1. double perovskite Sr$_{2}$MgWO$_{6}$ [#87], antisite Sr on the Mg sublattice ($\mathrm{Sr_{Mg}}$), in the growth that favours it most: ML-r2SCAN with HSE06 band edges (remark: further charges may be stable) formation energy with Fermi level at valence band top (charge +2) 1.14 eV
2. orthorhombic Ag$_{2}$SrSiS$_{4}$ [#31], vacant Si site ($\mathrm{Vac_{Si}}$), in the growth that favours it most: ML-r2SCAN with HSE06 band edges (remark: further charges may be stable) formation energy with Fermi level at valence band top (charge +2) 1.16 eV